Machine-learning estimates, not calculations

TmAu (100) grown on Ta₃B₂ (111) | surrogate r²SCAN+rVV10 | separation work 3.65 J/m2
Fm-3m YSe(100) on P4/mmm NbIr(101) | surrogate r²SCAN+rVV10 | separation work 2.04 J/m2
P42/mnm Ti2N(111) on Pmmn Cu3Al(100) | surrogate r²SCAN+rVV10 | separation work 3.3 J/m2
Ia-3 Y2O3(110) on I-42d CuBS2(101) | surrogate r²SCAN+rVV10 | separation work 1.23 J/m2
Zr₅Ge₃ (0001) grown on In (001) | surrogate r²SCAN+rVV10 | separation work 2.36 J/m2
Mo₂N (001) grown on LuS (100) | surrogate r²SCAN+rVV10 | separation work 1.84 J/m2
Fm-3m Ni(100) on P63/mmc Ru(0001) | surrogate r²SCAN+rVV10 | separation work 5.24 J/m2
I41/a HfGeO4(001) on R-3m BaSiF6(10-10) | surrogate r²SCAN+rVV10 | separation work 0.52 J/m2